Neural-network predictions:

Crystal  Symmetry  Functional  Electronic permittivity
CsTcF6·3H2O  P6_3mc, no. 186  ML-HSE  2.15
Ba2DyO6Sb  P2_1/c, no. 14  ML-r²SCAN  3.98